ML-r2SCAN meta-GGA predicts that a (100)-oriented surface of Ca2 Ga2 Ge4 W3 Y4 (space group Pmmm, orthorhombic) has a surface energy of 1.23 J/m².
ML-r2SCAN meta-GGA gives Ga1 Sr3 (space group P63/m, hexagonal) a bulk modulus of 16.6 GPa.
ML-r2SCAN meta-GGA predicts that a (100)-oriented surface of Pt1 Ta1 (space group Pmma, orthorhombic) has a surface energy of 2.33 J/m².
an ML model of a dielectric-dependent hybrid+SOC predicts that β-Lu0.25Bi1.75O3/β-Ga2O3 on β-Ga2O3(−201) (remark: this method failed a lab check) has a hole barrier from the first layer into the second of 1.34 eV.
ML-HSE06 hybrid DFT predicts that a (210)-oriented surface of Ge1 Mn2 S4 Zn1 (space group C2, monoclinic) (from the bulk band edges) has an ionization potential of 5.91 eV.
ML-r2SCAN+rVV10 with HSE06 band edges gives monolayer WSSe (S side down) supported on HfSiS (remark: this method failed a lab check) an electron barrier of 0.79 eV.
ML-r2SCAN meta-GGA gives Al1 Cs2 F6 K1 (space group Fm-3m, cubic) an electronic permittivity of 2.15.
ML-r2SCAN meta-GGA gives Al8 Cu5 Rh5 Sr2 (space group P3m1, trigonal) a formation energy of -0.60 eV per atom.
ML-HSE06+SOC gives the Hg0.0625Zn0.0625Mg0.875Te/CdSeTe (Te content 43.75%) heterojunction (substrate: CdTe(110)) (remark: this method failed a lab check) a hole barrier from the first layer into the second of -0.28 eV.
ML-r2SCAN+rVV10 with HSE06 band edges gives cubic BaMoO3(100)/trigonal barium antimonate (11-20), fit 3 (remark: this method failed a lab check) an electron barrier of 0.91 eV.
ML-HSE06 hybrid DFT predicts that the (100) surface of Cs4Np3W9O36 (space group P4/nnc) (from the bulk band edges) has an ionization potential of 7.00 eV.
ML-DFT (PBEsol) gives Cu1 Ir1 N1 Sr2 (space group P4/mmm, tetragonal) a shear modulus of 39.9 GPa.
ML-r2SCAN+rVV10 predicts that CaMn2P2 (space group P-3m1) has an estimated band gap of 0.78 eV.
ML-r2SCAN meta-GGA gives amorphous Zn52B48 oxynitride with 21% N (remark: a learned potential made the glass) a static dielectric constant of 8.9.
an ML model of the study of adsorption in HSE06+D4 (starting from r2SCAN's structures) gives the (100) surface of Ni4TiGeO8 (space group F-43m) an adsorption energy of CO by HSE06+D4 of -0.71 eV.
ML-r2SCAN+rVV10 gives cobalt(0001)/tantalum hemicarbide (01−12) (remark: this method failed a lab check) a work of separation of 3.92 J/m².